BaGe on 6H-SiC(0001) was studied in ML-r2SCAN meta-GGA, where its interface energy equals 1.89 J/m².
Within ML-r2SCAN meta-GGA, HfGe2 on CdTe(001) is found to have an interface energy of 0.29 J/m².
Within ML-r2SCAN meta-GGA, Ni deposited on AlP(110) is found to have an interface energy of 0.49 J/m².
V2B3 deposited on AlGaN2(000-1) was studied in ML-r2SCAN meta-GGA, where its interface energy equals 2.06 J/m².
Within ML-r2SCAN meta-GGA, FeB4 deposited on diamond(111) is found to have an interface energy of 3.35 J/m².
ScAl3 deposited on Si(110) was studied in ML-r2SCAN meta-GGA, where its interface energy equals 0.89 J/m².
Nb3Au deposited on GaN(10-10) was studied in ML-r2SCAN meta-GGA, where its interface energy equals 1.13 J/m².
Y3Si5 on c-BN(001) was studied in ML-r2SCAN meta-GGA, where its interface energy equals 3.04 J/m².
Within ML-r2SCAN meta-GGA, V deposited on CdSe(10-10) is found to have an interface energy of 0.17 J/m².
Within ML-r2SCAN meta-GGA, CuGa2 deposited on CdSe(10-10) is found to have an interface energy of 0.51 J/m².
Mg2Er deposited on F-terminated diamond(110) was studied in ML-r2SCAN meta-GGA, where its interface energy equals -4.85 J/m².
Within ML-r2SCAN meta-GGA, ErAu2 deposited on Ga2AsSb(001) is found to have an interface energy of 0.39 J/m².
CaSn3 deposited on 4H-SiC(000-1) was studied in ML-r2SCAN meta-GGA, where its interface energy equals 1.40 J/m².
Within ML-r2SCAN meta-GGA, PtSn4 deposited on CdS(10-10) is found to have an interface energy of 0.59 J/m².
Au5Sn deposited on O-terminated diamond(111) was studied in ML-r2SCAN meta-GGA, where its interface energy equals -1.62 J/m².
Within ML-r2SCAN meta-GGA, Nb3Ge on 6H-SiC(000-1) is found to have an interface energy of 1.64 J/m².
Be4B deposited on diamond(111) was studied in ML-r2SCAN meta-GGA, where its interface energy equals 2.90 J/m².
Within ML-r2SCAN meta-GGA, ScPd2Ga on InGaAs2(001) is found to have an interface energy of 0.45 J/m².
EuSi2 deposited on InP(100) was studied in ML-r2SCAN meta-GGA, where its interface energy equals -0.26 J/m².
Within ML-r2SCAN meta-GGA, ZrAs deposited on O-terminated diamond(111) is found to have an interface energy of -5.75 J/m².
Pd deposited on InP(100) was studied in ML-r2SCAN meta-GGA, where its interface energy equals -1.88 J/m².
Within ML-r2SCAN meta-GGA, ScPt deposited on InAlP2(110) is found to have an interface energy of 0.19 J/m².
Bi on AlAs(110) was studied in ML-r2SCAN meta-GGA, where its interface energy equals 0.77 J/m².
Ti2Pd deposited on SiGe(110) was studied in ML-r2SCAN meta-GGA, where its interface energy equals 0.14 J/m².
CrSi deposited on 3C-SiC(100) was studied in ML-r2SCAN meta-GGA, where its interface energy equals 2.47 J/m².
Within ML-r2SCAN meta-GGA, MgY deposited on Si(111) is found to have an interface energy of -0.60 J/m².
MgPd deposited on O-terminated diamond(111) was studied in ML-r2SCAN meta-GGA, where its interface energy equals -4.21 J/m².
Within ML-r2SCAN meta-GGA, TaNi2Ga deposited on Si(111), with segregated Er is found to have an interface energy of -0.19 J/m².
GdB6 deposited on BeTe(110) was studied in ML-r2SCAN meta-GGA, where its interface energy equals 0.81 J/m².
Within ML-r2SCAN meta-GGA, TiSb deposited on GaN(0001) is found to have an interface energy of 0.03 J/m².
Y3Si5 deposited on ZnO(0001) was studied in ML-r2SCAN meta-GGA, where its interface energy equals -4.30 J/m².
Within ML-r2SCAN meta-GGA, VGe2 on GaN(0001) is found to have an interface energy of 1.77 J/m².